Surrogate-model predictions

According to ML-HSE06, Y on the Hf site paired with Nb on the Hf site (Y$_\text{Hf}$–Nb$_\text{Hf}$) in ferroelectric orthorhombic hafnium oxide has an E$_{bind}$ (positive if bound) for Nb$_\text{Hf}^{1-}$ + Y$_\text{Hf}^{1-}$ → (Nb$_\text{Hf}$–Y$_\text{Hf}$)$^{2-}$ of -0.11 eV.